Approximate values: calculated results with some random noise added.

Applied to rhombohedral RbHoSe2 (10-14) with an orthorhombic LaScO3 (111) overlayer (remark: 4f levels left out), approximate r2SCAN+rVV10 with HSE06 band edges gives the valence offset (film less substrate) as about -2.04 eV.
The value we adopt for the approximate r2SCAN+rVV10 with HSE06 band edges electron barrier of the cubic MgAg (111)/β-SiB3 (110) interface (remark: this method failed a lab check: a barrier's change between two metals on one substrate) is about 0.7 eV.
In the case of the B-doped Rh Σ27(115) grain boundary (interstitial site 1), the segregation energy per defect from approximate r2SCAN (Ansatz, on a learned potential's structure, mesh ang: 36) is -1.20 eV.
With the approximate r2SCAN with hybrid band edges functional, the hole barrier for the 1L WSe2/a-Al0.8Ca0.2O1.4 interface (remark: a learned potential made the glass; this method failed its lab check) works out to about 3.3 eV.
For a (10-12) grain boundary in Ru with C in hole 3 and S for its tight atom, the segregation energy per defect at the approximate r²SCAN level of theory is about -0.76 eV.
